Neural-network predictions for possibly hypothetical materials (not first-principles results).

formula, functional, remark, threshold voltage shift [V]
amorphous SiO2–HfO2 dielectric stack incorporating a layer of Ta–B–O with cation fractions of 75% Ta and 25% B, ML-r2SCAN, a learned potential made the glass; this method failed a lab check; the HfO2 is largely crystalline, -0.211
amorphous SiO2–HfO2 dielectric stack incorporating a layer of Tl–Ta–O with cation fractions of 75% Tl and 25% Ta, ML-r2SCAN, a learned potential made the glass; this method failed a lab check; the HfO2 is largely crystalline, -0.969
amorphous SiO2–HfO2 dielectric stack incorporating a layer of Nb–Tm–O with cation fractions of 50% Nb and 50% Tm, ML-r2SCAN, a learned potential made the glass; this method failed a lab check; the HfO2 is largely crystalline, -0.078
GeO_x-inserted amorphous SiO2/HfO2 at a cation dose of 3.6×10¹⁴ cm⁻², ML-r2SCAN, a learned potential made the glass; this method failed a lab check; the HfO2 is largely crystalline, -0.060
amorphous SiO2–HfO2 dielectric stack incorporating a layer of Ga–Pr–O with cation fractions of 75% Ga and 25% Pr, ML-r2SCAN, a learned potential made the glass; this method failed a lab check; the HfO2 is largely crystalline, -0.135
amorphous SiO2–HfO2 dielectric stack incorporating a layer of Sr–Y–O with cation fractions of 75% Sr and 25% Y, ML-r2SCAN, a learned potential made the glass; this method failed a lab check; the HfO2 is largely crystalline, -1.012
amorphous SiO2/HfO2 with an oxide layer of 50% Tb and 50% Sr, ML-r2SCAN, a learned potential made the glass; this method failed a lab check; the HfO2 is largely crystalline, -0.844
amorphous SiO2–HfO2 dielectric stack incorporating a layer of Rb–Sr–O with cation fractions of 75% Rb and 25% Sr, ML-r2SCAN, a learned potential made the glass; this method failed a lab check; the HfO2 is largely crystalline, -2.014
amorphous SiO2/HfO2 with an oxide layer of 75% W and 25% Li, ML-r2SCAN, a learned potential made the glass; this method failed a lab check; the HfO2 is largely crystalline, -0.494
amorphous SiO2/HfO2 with an oxide layer of 75% Sm and 25% Ga, ML-r2SCAN, a learned potential made the glass; this method failed a lab check; the HfO2 is largely crystalline, -0.390
amorphous SiO2–HfO2 dielectric stack incorporating a layer of W–In–O with cation fractions of 75% W and 25% In, ML-r2SCAN, a learned potential made the glass; this method failed a lab check; the HfO2 is largely crystalline, -0.209
amorphous SiO2–HfO2 dielectric stack incorporating a layer of Sr–W–O with cation fractions of 50% Sr and 50% W, ML-r2SCAN, a learned potential made the glass; this method failed a lab check; the HfO2 is largely crystalline, -0.662
"SiO2/HfO2 (amorphous, oxide dipole layer with Tb/W = 50/50, Tb + W dose: 10.9×10¹⁴ atoms/cm²)", ML-r2SCAN, a learned potential made the glass; this method failed a lab check; the HfO2 is largely crystalline, -0.229
amorphous SiO2–HfO2 dielectric stack incorporating a layer of P–Be–O with cation fractions of 75% P and 25% Be, ML-r2SCAN, a learned potential made the glass; this method failed a lab check; the HfO2 is largely crystalline, -0.312
amorphous SiO2/HfO2 with an oxide layer of 75% Zr and 25% V, ML-r2SCAN, a learned potential made the glass; this method failed a lab check; the HfO2 is largely crystalline, -0.144
amorphous SiO2–HfO2 dielectric stack incorporating a layer of Tl–Sc–O with cation fractions of 75% Tl and 25% Sc, ML-r2SCAN, a learned potential made the glass; this method failed a lab check; the HfO2 is largely crystalline, -1.001
amorphous SiO2–HfO2 dielectric stack incorporating a layer of La–Mo–O with cation fractions of 50% La and 50% Mo, ML-r2SCAN, a learned potential made the glass; this method failed a lab check; the HfO2 is largely crystalline, -0.442
"SiO2/HfO2 (amorphous, oxide dipole layer with Lu/Ra = 50/50, Lu + Ra dose: 3.6×10¹⁴ atoms/cm²)", ML-r2SCAN, a learned potential made the glass; this method failed a lab check; the HfO2 is largely crystalline, -0.687
amorphous SiO2–HfO2 dielectric stack incorporating a layer of Ge–Pb–O with cation fractions of 75% Ge and 25% Pb, ML-r2SCAN, a learned potential made the glass; this method failed a lab check; the HfO2 is largely crystalline, -0.412
amorphous SiO2–HfO2 dielectric stack incorporating a layer of La–Gd–O with cation fractions of 75% La and 25% Gd, ML-r2SCAN, a learned potential made the glass; this method failed a lab check; the HfO2 is largely crystalline, -0.608
amorphous SiO2/HfO2 with an oxide layer of 50% Ca and 50% Lu, ML-r2SCAN, a learned potential made the glass; this method failed a lab check; the HfO2 is largely crystalline, -0.593
"SiO2/HfO2 (amorphous, oxide dipole layer with Nb/Zr = 50/50, Nb + Zr dose: 10.9×10¹⁴ atoms/cm²)", ML-r2SCAN, a learned potential made the glass; this method failed a lab check; the HfO2 is largely crystalline, -0.114
amorphous SiO2–HfO2 dielectric stack incorporating a layer of Ac–Nb–O with cation fractions of 75% Ac and 25% Nb, ML-r2SCAN, a learned potential made the glass; this method failed a lab check; the HfO2 is largely crystalline, -0.502
amorphous SiO2–HfO2 dielectric stack incorporating a layer of Ti–Rb–O with cation fractions of 75% Ti and 25% Rb, ML-r2SCAN, a learned potential made the glass; this method failed a lab check; the HfO2 is largely crystalline, -0.692
amorphous SiO2–HfO2 dielectric stack incorporating a layer of U–Li–O with cation fractions of 75% U and 25% Li, ML-r2SCAN, a learned potential made the glass; this method failed a lab check; the HfO2 is largely crystalline, -0.427
amorphous SiO2–HfO2 dielectric stack incorporating a layer of Eu–Gd–O with cation fractions of 50% Eu and 50% Gd, ML-r2SCAN, a learned potential made the glass; this method failed a lab check; the HfO2 is largely crystalline, -0.451
"amorphous SiO2/HfO2 with an oxide layer of 50% Dy and 50% Y, at 3.6×10¹⁴ cations/cm²", ML-r2SCAN, a learned potential made the glass; this method failed a lab check; the HfO2 is largely crystalline, -0.390
amorphous SiO2–HfO2 dielectric stack incorporating a layer of Tb–Tl–O with cation fractions of 75% Tb and 25% Tl, ML-r2SCAN, a learned potential made the glass; this method failed a lab check; the HfO2 is largely crystalline, -0.610
amorphous SiO2/HfO2 with an oxide layer of 50% C and 50% Y, ML-r2SCAN, a learned potential made the glass; this method failed a lab check; the HfO2 is largely crystalline, -0.421
amorphous SiO2–HfO2 dielectric stack incorporating a layer of W–Sr–O with cation fractions of 75% W and 25% Sr, ML-r2SCAN, a learned potential made the glass; this method failed a lab check; the HfO2 is largely crystalline, -0.499
amorphous SiO2–HfO2 dielectric stack incorporating a layer of Lu–Tl–O with cation fractions of 50% Lu and 50% Tl, ML-r2SCAN, a learned potential made the glass; this method failed a lab check; the HfO2 is largely crystalline, -0.742
amorphous SiO2–HfO2 dielectric stack incorporating a layer of Li–Ca–O with cation fractions of 75% Li and 25% Ca, ML-r2SCAN, a learned potential made the glass; this method failed a lab check; the HfO2 is largely crystalline, -0.852